Estimates for ideal, clean interfaces

Calculations on Pm-3m RuAl(110) on C2/m Pt3Si(110) with surrogate r2SCAN+rVV10 yield an interface separation energy of 4.06 J m-2.
With surrogate r2SCAN+rVV10, we obtain for monoclinic LaTaO<sub>4</sub> (001) covered by CsCl-type TbMg (100) (remark: this method failed a lab check: work of separation) an interface separation energy of 1.89 J m-2.
With surrogate r2SCAN+rVV10, we obtain for monoclinic HfTe<sub>3</sub> (001) covered by NaCl-type GdSb (100) an interface separation energy of 0.97 J m-2.
With surrogate r2SCAN+rVV10, we obtain for orthorhombic perovskite BaPbO<sub>3</sub> (100) covered by tetragonal MoSi<sub>2</sub> (101) (remark: this method failed a lab check: work of separation) an interface separation energy of 3.71 J m-2.
Calculations on orthorhombic BaSiN<sub>2</sub> (010) covered by cubic Ca (110) with surrogate r2SCAN+rVV10 (remark: this method failed a lab check: work of separation) yield an interface separation energy of 0.55 J m-2.
Calculations on R-3m RbDyS2(10-14) on P63/mmc WSe2(0001) with surrogate r2SCAN+rVV10 yield an interface separation energy of 0.37 J m-2.
Calculations on hexagonal Mg (0001) covered by hexagonal TaB<sub>2</sub> (10-11) with surrogate r2SCAN+rVV10 yield an interface separation energy of 1.91 J m-2.
With surrogate r2SCAN+rVV10, we obtain for P63/mmc PtSn(10-10) on I-42d MgGeP2(110) (remark: this method failed a lab check: work of separation) an interface separation energy of 1.63 J m-2.
With surrogate r2SCAN+rVV10, we obtain for cubic CuI (111)B covered by tetragonal CoGa<sub>3</sub> (111) (remark: this method failed a lab check: work of separation) an interface separation energy of 0.69 J m-2.
With surrogate r2SCAN+rVV10, we obtain for Tl(0001) on Ni2Si(100) (Co2Si structure) (remark: this method has passed no lab check, and failed one on pairs that react) a work of interfacial separation per unit area of 1.73 J m-2.
Calculations on orthorhombic BaAg<sub>2</sub> (112) covered by tetragonal NbRu (101) with surrogate r2SCAN+rVV10 yield an interface separation energy of 2.2 J m-2.
Calculations on face-centered cubic Pt (111) covered by tetragonal Ta<sub>5</sub>Si<sub>3</sub> (101) with surrogate r2SCAN+rVV10 yield an interface separation energy of 5.16 J m-2.
With surrogate r2SCAN+rVV10, we obtain for Pnma Nb2C(100) on I4/mmm Rb2CaH4(001) (remark: this method failed a lab check: work of separation) an interface separation energy of 0.72 J m-2.
With surrogate r2SCAN+rVV10, we obtain for trigonal Te (10-10) covered by β-DyH<sub>2</sub> (111) (remark: this method failed a lab check: work of separation) an interface separation energy of 1.18 J m-2.
With surrogate r2SCAN+rVV10, we obtain for cubic RuTe<sub>2</sub> (110) covered by tetragonal SnO<sub>2</sub> (100) an interface separation energy of 0.82 J m-2.
With surrogate r2SCAN+rVV10, we obtain for orthorhombic RuB<sub>2</sub> (110) covered by cubic ZrC (100) an interface separation energy of 3.26 J m-2.
Calculations on α-Ga(001)/tetragonal Cu2ZnGeS4(001) with surrogate r2SCAN+rVV10 (remark: this method failed a lab check: work of separation) yield an interface separation energy of 0.8 J m-2.
Calculations on Pm-3m ScPt(111) on Fd-3m SrPd2(111) with surrogate r2SCAN+rVV10 yield an interface separation energy of 2.3 J m-2.
Calculations on rhombohedral RbHoS<sub>2</sub> (10-14) covered by cubic NaBr (110) with surrogate r2SCAN+rVV10 yield an interface separation energy of 0.42 J m-2.
With surrogate r2SCAN+rVV10, we obtain for tetragonal AgAuF<sub>4</sub> (101) covered by body-centered cubic Mo (110) (remark: this method failed a lab check: work of separation) an interface separation energy of 2.99 J m-2.
Calculations on cubic ScNiSb (110) covered by A15 Cr<sub>3</sub>Si (110) with surrogate r2SCAN+rVV10 (remark: this method failed a lab check: work of separation) yield an interface separation energy of 3.42 J m-2.
With surrogate r2SCAN+rVV10, we obtain for cubic LaRu<sub>2</sub> (110) covered by face-centered cubic Rh (111) an interface separation energy of 4.2 J m-2.
Calculations on an Au (111)/NaTaO<sub>3</sub> (001) stack with surrogate r2SCAN+rVV10 (remark: this method failed a lab check: a work of adhesion's change between two substrates) yield a work of interfacial separation per unit area of 0.56 J m-2.
With surrogate r2SCAN+rVV10, we obtain for orthorhombic Ge<sub>2</sub>ON<sub>2</sub> (100) covered by cubic ZnFe<sub>2</sub>O<sub>4</sub> (111) an interface separation energy of 2.52 J m-2.
Calculations on P213 PtAl(100) on R-3 La4Ti3O12(10-14) with surrogate r2SCAN+rVV10 (remark: this method failed a lab check: work of separation) yield an interface separation energy of 1.23 J m-2.
Calculations on cubic LaPb<sub>3</sub> (110) covered by cubic YPd<sub>3</sub> (100) with surrogate r2SCAN+rVV10 yield an interface separation energy of 2.48 J m-2.
With surrogate r2SCAN+rVV10, we obtain for P63/mmc Co(0001) on Pm-3m PrCd(111) an interface separation energy of 2.9 J m-2.
Calculations on spinel ZnRh<sub>2</sub>O<sub>4</sub> (100) covered by cubic RbH (110) with surrogate r2SCAN+rVV10 yield an interface separation energy of 2.29 J m-2.
Calculations on hexagonal Nb<sub>4</sub>AlC<sub>3</sub> (0001) covered by body-centered cubic Mo (110) with surrogate r2SCAN+rVV10 yield an interface separation energy of 5.04 J m-2.
Calculations on cubic MgPd (111) covered by C49 HfGe<sub>2</sub> (010) with surrogate r2SCAN+rVV10 yield an interface separation energy of 2.77 J m-2.
Calculations on rhombohedral LiRhO<sub>2</sub> (10-14) covered by monoclinic Pt<sub>3</sub>Si (11-1) with surrogate r2SCAN+rVV10 (remark: this method failed a lab check: work of separation) yield an interface separation energy of 2.09 J m-2.
With surrogate r2SCAN+rVV10, we obtain for a Sr (111)/B-terminated MgB<sub>2</sub> (0001) stack (remark: this method has passed no lab check, and failed one on pairs that react) a work of interfacial separation per unit area of 3.09 J m-2.